Surrogate-model predictions

Task: estimate the ML-estimated DFT-HSE06 result for the Cl-In pair (Cl_i–In_Si) in Si.
Answer: binding energy E_b (positive if bound) for Fermi energy at mid-gap 0.73 eV

Q: What does ML-predicted DFT-HSE06 give for As on O's site next to Lu on Hf's site in HfO2 [Pca21]?
A: The binding energy E_b (positive if bound) for As_O⁺ + Lu_Hf⁻ ⇌ (As_O-Lu_Hf)⁰ is 0.37 eV.

Q: What does ML-predicted DFT-HSE06 give for the H-Ge pair (H_i–Ge_C) in 4H-SiC [No. 186] (remark: shallow levels aren't counted)?
A: The E_CBM - E(+/-) is 1.26 eV.